Surrogate-model predictions

4H-silicon carbide, diffusion of silicon-site cadmium via silicon vacancies, +2 charge state by ML-estimated r²SCAN -> migration barrier 4.32 eV